We used a machine-learned model to estimate what the named method would give for every value below; these are not calculations or measurements. Some random noise has been added.

Method: ML-HSE06; property: binding energy; structure: bromine occupying one S site and platinum on the Mo sublattice on neighbouring sites in 1L MoS2 (remark: all defects neutral); value: 2.70 eV.
The ML-HSE06 functional places the binding energy (positive if they attract) (between neutral defects) for As on O's site next to Zr on Zn's site in wurtzite ZnO (P63mc) at 1.5 eV.
Result for the (Liᵢ–Zn_Ga) defect complex in GaAs, ML-HSE06 level, binding energy (positive if they attract) (between neutral defects): 1.7 eV.
Q: What is the ML-HSE06 Eb (neutral pair from neutral constituents, energy cost of separating the pair) for the niobium interstitial adjacent to a hydrogen-for-oxygen substitution in sinoite (Si2N2O)? A: 2.7 eV.
For the complex binding energy (energy cost of separating the pair) for neutral pair from neutral constituents for Si on Al's site next to interstitial Sc in theta-Al2O3 (C2/m), the ML-HSE06 value is 0.21 eV.
